Surrogate-model predictions for known or invented materials (not calculations).

We ran ML-HSE06 on Al3B5Ru2 in R3m and found that its estimated band gap is 0.00 eV.
We ran ML-HSE06+D3 on Be2SeS in R3m and found that its estimated band gap is 3.54 eV.
We ran ML-HSE06 on CdCoBr4 in C2221 and found that its estimated band gap is 3.83 eV.
We ran ML-HSE06 on KBrCl3 in P1 and found that its estimated band gap is 3.37 eV.
When MoWSeSO2 in P31m is calculated with ML-HSE06, the estimated band gap is 1.18 eV.
We ran ML-DD-RSH-CAM with spin-orbit coupling on Al4NP3 in I-42m and found that its estimated band gap is 1.93 eV.
We ran ML-DD-r²SCANH with spin-orbit coupling on CdBi2S4 in P4_2/mbc and found that its estimated band gap is 1.62 eV.
We ran ML-HSE06 on Fe7CaAl4 in P-3m1 and found that its estimated band gap is 0.00 eV.